Neural-network predictions for possibly hypothetical materials

Crystal	Theory	Remark	Estimated Tauc gap [eV]
SnO2-SiO2-ZnO glass (molar ratio 44:31:25)	ML-r2SCAN with HSE06's shift	a learned potential made the glass; this method failed a lab check	3.05